Surrogate-model predictions

surrogate HSE06 predicts that the N interstitial adjacent to the N_O substitutional defect in monoclinic HfO2 [P21/c] has a binding energy (Fermi level at the conduction band's bottom) of -0.56 eV.
ML-HSE06 predicts that Bi occupying one C site adjacent to a vacancy left by a missing C atom in 4H-SiC [P63mc] has a charge-conserving binding energy for Bi_C(-1) + v_C(0) → Bi_C–v_C(-1) of 3.22 eV.
ML-HSE06 gives a nearest-neighbor pair of a Na_i interstitial and substitutional beryllium on the indium sublattice in bixbyite In2O3 a neutral binding energy of 2.42 eV.
ML-estimated HSE06 gives interstitial Cu beside C on the Ge site in germanium a binding energy of the neutral pair of 0.03 eV.
ML-predicted HSE06 predicts that S on O's site next to interstitial F in alpha-quartz SiO2 [P3221] has a binding energy associated with S_O(+1) + F_i(+1) → S_O–F_i(+2) of 2.76 eV.